Neural-network predictions

ML-r2SCAN meta-GGA predicts that hafnium carbodiimide (space group Pnma) has a static dielectric constant of 12.